Rough figures, taken from calculations and perturbed at random

When Cl on C's site next to a vacancy of Si in 4H-SiC is calculated with approximate HSE06 (remark: v_Si can rearrange into a lower defect), the binding energy (Fermi level at mid-gap) is 5.39 eV.
When the nearest-neighbour pair of substitutional As on the N site and the Si_Ga substitutional defect in hexagonal GaN is calculated with approximate HSE06, the Fermi-level-dependent binding energy at the valence band's top is -0.49 eV.